{"formula": "GaAs1−xSbx (x = 0.4375)/AlxGa1−xP (x = 0.375) heterojunction, coherently strained to (001)-oriented InP", "xc": "ML-HSE06 + spin-orbit coupling", "remark": "this method failed a lab check", "valence band lineup (first layer measured from the second layer) [eV]": 0.61}
{"formula": "SrTi3Au5", "sg": "#63", "xc": "ML-r²SCAN", "plasma frequency ω_p [eV]": 2.11}